Estimated by a model fitted to DFT

We ran ML-r2SCAN meta-GGA on tungsten hopping between interstitial positions in corundum Al2O3 (q = +6) and found that its migration barrier is 4.93 eV.